According to ML-HSE, a missing oxygen atom (v_O) in cubic lanthanum hafnium oxide in Fd-3m (remark: further charges may be stable) has an ε(0/1+) − Ev of 4.47 eV.
According to ML-HSE, a zirconium-for-actinium substitution (Zr_Ac) in hexagonal actinium trichloride in P6₃/m (remark: further charges may be stable) has an ε(0/1+) − Ev of 3.37 eV.
At the ML-r²SCAN with HSE06 band edges level, an antimony-for-carbon substitution (Sb_C) in orthorhombic MgLiB₁₃C in Ima2 (remark: further charges may be stable) shows an ε(0/1+) − Ev of 1.78 eV.
According to ML-HSE, a neodymium-for-strontium substitution (Nd_Sr) in monoclinic Sr₆SeS₅ in C2/m (remark: further charges may be stable; 4f levels left out) has an ε(0/1+) − Ev of 3.28 eV.
According to ML-r²SCAN with HSE06 band edges, a missing oxygen atom (v_O) in trigonal barium titanium niobium oxide Ba₈Ti₃Nb₄O₂₄ in P-3m1 (remark: further charges may be stable) has an ε(0/1+) − Ev of 3.77 eV.
At the ML-r²SCAN with HSE06 band edges level, the hydrogen interstitial (Hᵢ) in hexagonal germanium in P6₃/mmc (remark: further charges may be stable) shows an ε(0/1+) − Ev of 0.25 eV.
At the ML-r²SCAN+rVV10 with HSE06 band edges level, an antimony-for-germanium substitution (Sb_Ge) in monoclinic Cd₂Ge₂As₃P in C2 (remark: further charges may be stable) shows an ε(0/1+) − Ev of 0.79 eV.
According to ML-HSE, an iodine-for-tellurium substitution (I_Te) in cubic ruthenium ditelluride in Pa-3 (remark: further charges may be stable) has an ε(0/1+) − Ev of 0.74 eV.
At the ML-r²SCAN with HSE06 band edges level, a native oxygen interstitial (Oᵢ) in trigonal Zn₁₀Si₆Ge₉O₄₀ in P-3 (remark: further charges may be stable) shows an ε(0/1+) − Ev of 1.27 eV.
According to ML-r²SCAN with HSE06 band edges, Zn on Se's site in Zn5Te4Se in I-4 (remark: further charges may be stable) has an ε(0/1+) − Ev of 0.97 eV.
According to ML-r²SCAN with HSE06 band edges, a bromine-for-oxygen substitution (Br_O) in orthorhombic magnesium diselenite in Pbcn (remark: further charges may be stable) has an ε(0/1+) − Ev of 2.40 eV.
According to ML-r²SCAN with HSE06 band edges, a selenium antisite on the sulfur site (Se_S) in monoclinic PdAgGaSeS₂ in Cm (remark: further charges may be stable) has an ε(0/1+) − Ev of 0.12 eV.
According to ML-r²SCAN with HSE06 band edges, a tin-for-aluminum substitution (Sn_Al) in monoclinic calcium aluminum telluride CaAl₂Te₄ in P2/m (remark: further charges may be stable) has an ε(0/1+) − Ev of 0.92 eV.
At the ML-HSE level, an oxygen-for-fluorine substitution (O_F) in monoclinic thallium magnesium fluoride Tl₂MgF₈ in C2/m (remark: further charges may be stable) shows an ε(0/1+) − Ev of 1.54 eV.
At the ML-r²SCAN+rVV10 with HSE06 band edges level, a copper-for-zinc substitution (Cu_Zn) in rhombohedral cadmium zinc sulfide Cd₄ZnS₅ in R3m (remark: further charges may be stable) shows an ε(0/1+) − Ev of 0.28 eV.
At the ML-DD-RSH-CAM level, O vacancy in LiSc(CO3)2 in R-3 (remark: further charges may be stable) shows an ε(0/1+) − Ev of 4.65 eV.